Estimates from a network trained on simulations for possibly hypothetical materials

Calculations on Cs7TlHg2GeF18 [P312] with ML-r2SCAN yield a mean longitudinal polar phonon of 25.4 meV.
Calculations on HfMg4Ta2N6 [P63mc] with ML-r2SCAN yield an elastic constant (C44) of 125.3 GPa.
Calculations on Y3Sn3SbAu17 [P-3c1] with ML-r2SCAN yield an interband ε2 (2 eV) of 18.0.
With ML-r2SCAN, we obtain for Ba16Sc24AsO48In3 [F-43m] a cohesive energy of 6.30 eV/atom.
With ML-r²SCAN+rVV10, we obtain for Si3N4(0001) (β-silicon nitride structure) covered by Pb(001) (remark: this method failed a lab check) a work of adhesion (at most twice the metal's surface energy) of 0.63 J/m².
Calculations on MnSiO3 [P-1] with ML-r²SCAN+U yield a hole density of states mass of 10.5 m_e.
With ML-r2SCAN, we obtain for YRu2Ta [Cmcm] an interband ε2 (2 eV) of 25.8.
With ML-r2SCAN, we obtain for Y3In2Al4 [C2/m] an interband ε2 (0.75 eV) of 23.8.
Calculations on NiCo2CuSnSi [Amm2] with ML-r2SCAN yield a largest atomic moment of 1.35 μB.
With ML-r2SCAN, we obtain for ZnY6Sn [P4/mmm] a least unscreened plasma energy over polarisations of 2.18 eV.
Calculations on LaFe2GaSi [C2] with ML-r2SCAN yield a unscreened plasma energy of free electrons of 1.92 eV.
Calculations on Mg3Ca2Zr2 [Cm] with ML-r2SCAN yield a width of hyperbolic range of 0.000 eV.